1L antimonene on a Ti(10-11) electrode by ML-r2SCAN+rVV10 with HSE06 band edges (remark: this method failed a lab check) -> n-type Schottky barrier height 1.03 eV
amorphous Si61Sr21Sc18 oxide by an ML model of a learned potential -> volumetric mass density 3.02 g/cm^3
Mn7C (space group Pnma), C migration by the interstitial mechanism, path: the easiest by ML-r2SCAN on a learned potential's paths -> activation energy for migration 1.08 eV
HfIr3 on Si(111), with segregated Hf by ML-r2SCAN with HSE06 band edges (remark: this method failed a lab check) -> n-type Schottky barrier height 0.55 eV
rhombohedral CuZrO3 (space group No. 148) by ML-HSE -> ε_inf 4.58
half-Heusler YPtSb(100)/orthorhombic RuSb2(010) heterointerface by ML-r2SCAN+rVV10 with HSE06 band edges -> valence-band offset (YPtSb minus RuSb2) 0.87 eV
face-centered cubic Pt(100) on a mullite-type Bi2Al4O9(010) substrate by ML-r2SCAN+rVV10 (remark: this method failed a lab check) -> work of separation 0.83 J/m^2
1L MoSSe (S side down) on a ZrSiS electrode by ML-r2SCAN+rVV10 -> unrelaxed work of separation W_sep 0.31 J/m^2
orthorhombic Ta3CoN (space group No. 63), neutral Vac_N center, N-rich growth conditions by ML-r²SCAN -> formation energy 3.46 eV
tetragonal Zn (space group No. 139), dilute Ni impurity by ML-r²SCAN -> dissolution energy from the elemental solute -0.17 eV
monoclinic C8H8Br2O (space group No. 4) by ML-r2SCAN+rVV10 -> shear modulus μ 5.2 GPa
monoclinic In5AsP4 (space group No. 4), vanadium at the P position by ML-HSE (remark: further charges may be stable) -> acceptor level (0/-) above E_v 0.76 eV
Tl2CoGeO6 (space group R3), Ge migration by the vacancy mechanism, charge: 3, path: the easiest by ML-r2SCAN+U on a learned potential's paths -> activation energy for migration 2.41 eV
In0.5625Ga0.4375P/Al0.3125Ga0.6875As (substrate: AlP(001)) by ML-HSE06+SOC (remark: this method failed a lab check) -> conduction-band offset (Al0.3125Ga0.6875As minus In0.5625Ga0.4375P) 0.11 eV
tetragonal Mg (space group No. 139), dilute Ta impurity by ML-r²SCAN -> dissolution energy from the elemental solute 1.50 eV
amorphous Ge19S54Se27 by ML-r2SCAN+D3 (remark: a learned potential made the glass) -> predicted bandgap without tail states 2.16 eV